Estimates, from a fitted model

compound | ML-estimated band-gap energy [eV]
Rb2SnBr5.41I0.59: 2.2
orthorhombic TbSnO3 (Pnma, #62): 3.1
Ca2ZnTeO6: 4.3
CdScAgS3: 2.1
CdSe0.22S0.78: 2.2
Yb0.7Gd0.3VO4: 3.6
Zn0.9Sn0.1S: 3.0
V15Os3O14: 0.43